Estimates, from a fitted model

For each compound: ML-estimated band gap [eV]; ML-estimated atomic volume [Å^3]
K4MgP2 1.4, 35.4
Mn2As2S5 2.0, 20.8
Gd3Mg0.45Mn0.05SiS7 2.6, 21.3
Ba5In4Te4Se7 1.8, 33.2
Mg2Al2O2.76N0.24Te2 3.2, 18.75
cerium oxyfluoride 3.1, 15.42
La1.22Bi0.78S3 1.3, 24.4
Ga1.01Ag0.58Se2.42 1.9, 24.6
HgIn4S7 [Pc] 2.0, 23.0
Nb0.97Sc0.03S3 0.9, 19.25
Sc10S14O 2.2, 20.0
K0.06Na0.94InO2 3.9, 12.37
In0.672Rb0.168Te 1.3, 36.3
CuPb2S2Cl1.92F0.08 1.4, 23.9
MgTi2As2O10 3.2, 12.02
AgGa0.6Al0.4Se2 2.1, 24.2